Estimated by a model fitted to DFT

With ML-predicted r²SCAN+rVV10, we obtain for the orthorhombic BaZnOS(010)/cubic RuS$_{2}$(100) interface a work of separation of 0.82 J/m².
With ML-predicted r²SCAN+rVV10, we obtain for Fm-3m La(111) on I-42d CuGaS2(101) (remark: this method failed a lab check: work of separation) a work of separation of 2.27 J/m².
With ML-predicted r²SCAN+rVV10, we obtain for the monoclinic ZnV$_{2}$O$_{6}$(001)/monoclinic HfO$_{2}$(10-1) interface a work of separation of 1.77 J/m².
Calculations on the hexagonal VB$_{2}$(10-12)/rhombohedral Bi(01-12) interface with ML-predicted r²SCAN+rVV10 yield a work of separation of 2.19 J/m².
With ML-predicted r²SCAN+rVV10, we obtain for the tetragonal TaMoN(001)/orthorhombic AuSn$_{4}$(010) interface a work of separation of 1.05 J/m².
With ML-predicted r²SCAN+rVV10, we obtain for the orthorhombic W$_{2}$C(101)/orthorhombic CaBr$_{2}$(100) interface (remark: this method failed a lab check: work of separation) a work of separation of 0.95 J/m².
With ML-predicted r²SCAN+rVV10, we obtain for Fm-3m NaI(100) on P42/mnm NiF2(100) a work of separation of 0.54 J/m².
With ML-predicted r²SCAN+rVV10, we obtain for the hexagonal Hf(0001)/Td-TaIrTe$_{4}$(001) interface a work of separation of 1.7 J/m².